# A fitted model's guesses for real and hypothetical materials (not first-principles results)

[ML-r2SCAN meta-GGA] crystalline Ti₃Hf on an amorphous ZrO₂ substrate (remark: a learned potential made the glass): work of separation W_sep without relaxation = 4.87 J/m^2
[ML-r2SCAN meta-GGA] IrNb on an amorphous SiO₂ substrate (remark: a learned potential made the glass): work of separation W_sep without relaxation = 1.85 J/m^2
[ML-r2SCAN meta-GGA] crystalline Mo on an amorphous ZrO₂ substrate, with 4.5 interfacial O atoms per nm² (remark: a learned potential made the glass): work of separation W_sep without relaxation = 2.66 J/m^2
[ML-r2SCAN meta-GGA] crystalline Hf₃SiN₄ on an amorphous HfO₂ substrate (remark: a learned potential made the glass): work of separation W_sep without relaxation = 1.90 J/m^2
[ML-r2SCAN meta-GGA] IrTi on amorphous HfO2 with 7 O/nm² between them (remark: a learned potential made the glass): work of separation W_sep without relaxation = 3.84 J/m^2
[ML-r2SCAN meta-GGA] crystalline Mo₃Ta on an amorphous Al₂O₃ substrate (remark: a learned potential made the glass): work of separation W_sep without relaxation = 2.44 J/m^2
[ML-r2SCAN meta-GGA] crystalline TaZrN₂ on an amorphous HfO₂ substrate (remark: a learned potential made the glass): work of separation W_sep without relaxation = 1.23 J/m^2
[ML-r2SCAN meta-GGA] largely disordered LuNb on amorphous Al2O3 with 2 O/nm² between them (remark: a learned potential made the glass): work of separation W_sep without relaxation = 4.14 J/m^2
[ML-r2SCAN meta-GGA] largely disordered PbRu on an amorphous Al₂O₃ substrate (remark: a learned potential made the glass): work of separation W_sep without relaxation = 0.39 J/m^2
[ML-r2SCAN meta-GGA] Ti₃Sc on an amorphous SiO₂ substrate (remark: a learned potential made the glass): work of separation W_sep without relaxation = 3.70 J/m^2
[ML-r2SCAN meta-GGA] BaMn on an amorphous HfO₂ substrate, with 4.5 interfacial O atoms per nm² (remark: a learned potential made the glass): work of separation W_sep without relaxation = 2.61 J/m^2
[ML-r2SCAN meta-GGA] crystalline HfTl on an amorphous Al₂O₃ substrate (remark: a learned potential made the glass): work of separation W_sep without relaxation = 2.05 J/m^2
[ML-r2SCAN meta-GGA] Co₃Hf on an amorphous ZrO₂ substrate (remark: a learned potential made the glass): work of separation W_sep without relaxation = 3.13 J/m^2
[ML-r2SCAN meta-GGA] Hf₃Co on an amorphous HfSiO₄ substrate (remark: a learned potential made the glass): work of separation W_sep without relaxation = 2.86 J/m^2
[ML-r2SCAN meta-GGA] crystalline Ir₃N on an amorphous Al₂O₃ substrate, with 4.5 interfacial O atoms per nm² (remark: a learned potential made the glass): work of separation W_sep without relaxation = 1.85 J/m^2
[ML-r2SCAN meta-GGA] Mg₃Ti on an amorphous HfSiO₄ substrate (remark: a learned potential made the glass): work of separation W_sep without relaxation = 1.44 J/m^2
[ML-r2SCAN meta-GGA] Rh₃Pd on an amorphous HfO₂ substrate (remark: a learned potential made the glass): work of separation W_sep without relaxation = 1.54 J/m^2
[ML-r2SCAN meta-GGA] PtRe on an amorphous Al₂O₃ substrate, with 2 interfacial O atoms per nm² (remark: a learned potential made the glass): work of separation W_sep without relaxation = 1.82 J/m^2
[ML-r2SCAN meta-GGA] Hf₃Os on an amorphous HfSiO₄ substrate (remark: a learned potential made the glass): work of separation W_sep without relaxation = 2.79 J/m^2
[ML-r2SCAN meta-GGA] crystalline NbTlC₂ on an amorphous ZrO₂ substrate, with 7 interfacial O atoms per nm² (remark: a learned potential made the glass): work of separation W_sep without relaxation = 2.73 J/m^2
[ML-r2SCAN meta-GGA] crystalline Nb3ScC4 on amorphous HfSiO4 (remark: a learned potential made the glass): work of separation W_sep without relaxation = 1.34 J/m^2
[ML-r2SCAN meta-GGA] crystalline W₃TaN₄ on an amorphous Al₂O₃ substrate, with 7 interfacial O atoms per nm² (remark: a learned potential made the glass): work of separation W_sep without relaxation = 3.38 J/m^2
[ML-r2SCAN meta-GGA] Al3Cr on amorphous ZrO2 (remark: a learned potential made the glass): work of separation W_sep without relaxation = 1.85 J/m^2
[ML-r2SCAN meta-GGA] crystalline IrN on amorphous Al2O3 with 7 O/nm² between them (remark: a learned potential made the glass): work of separation W_sep without relaxation = 2.24 J/m^2
[ML-r2SCAN meta-GGA] Fe₃Be on an amorphous ZrO₂ substrate (remark: a learned potential made the glass): work of separation W_sep without relaxation = 2.73 J/m^2
[ML-r2SCAN meta-GGA] Ir₃Rh on an amorphous Al₂O₃ substrate, with 4.5 interfacial O atoms per nm² (remark: a learned potential made the glass): work of separation W_sep without relaxation = 1.66 J/m^2
[ML-r2SCAN meta-GGA] crystalline Mo₃Nb on an amorphous HfO₂ substrate (remark: a learned potential made the glass): work of separation W_sep without relaxation = 2.62 J/m^2
[ML-r2SCAN meta-GGA] AuGa on an amorphous HfSiO₄ substrate (remark: a learned potential made the glass): work of separation W_sep without relaxation = 0.45 J/m^2
[ML-r2SCAN meta-GGA] crystalline Rh₃Nb on an amorphous HfSiO₄ substrate, with 4.5 interfacial O atoms per nm² (remark: a learned potential made the glass): work of separation W_sep without relaxation = 1.95 J/m^2
[ML-r2SCAN meta-GGA] largely disordered Y₃Mg on an amorphous ZrO₂ substrate (remark: a learned potential made the glass): work of separation W_sep without relaxation = 4.67 J/m^2
[ML-r2SCAN meta-GGA] Cr₃Nb on an amorphous Al₂O₃ substrate (remark: a learned potential made the glass): work of separation W_sep without relaxation = 2.61 J/m^2
[ML-r2SCAN meta-GGA] Mg₃Si on an amorphous SiO₂ substrate (remark: a learned potential made the glass): work of separation W_sep without relaxation = 1.29 J/m^2